Estimates for ideal, clean interfaces

At the ML-estimated r2SCAN+rVV10 level, Pm-3n Mo3Ga(110) on top of P63/mmc C(0001) shows an ideal work of separation of 1.04 J/m^2.
According to ML-estimated r2SCAN+rVV10, Fm-3m NaF(100) on P4/nmm LaCuOS(001) has an ideal work of separation of 0.49 J/m^2.
At the ML-estimated r2SCAN+rVV10 level, I4/mmm ZrH2(101) on top of I41/amd YSi2(001) shows an ideal work of separation of 2.05 J/m^2.
According to ML-estimated r2SCAN+rVV10, Cmcm ZrSi(001) on top of Cmm2 V2MoO8(010) (remark: this method failed a lab check: work of separation) has an ideal work of separation of 2.76 J/m^2.
At the ML-estimated r2SCAN+rVV10 level, Pm-3m ScRh3(100) on top of Pm-3m KTaO3(100) (remark: this method failed a lab check: work of separation) shows an ideal work of separation of 0.94 J/m^2.
At the ML-estimated r2SCAN+rVV10 level, I41/amd TiO2(112) on top of Pnma SrH2(100) shows an ideal work of separation of 1.48 J/m^2.
According to ML-estimated r2SCAN+rVV10, Cmcm YGe3(001) on R-3m RbDyS2(0001) (remark: this method failed a lab check: work of separation) has an ideal work of separation of 0.28 J/m^2.
According to ML-estimated r2SCAN+rVV10, P63/mmc GaS(0001) on top of Cmcm CaPtO3(010) has an ideal work of separation of 0.74 J/m^2.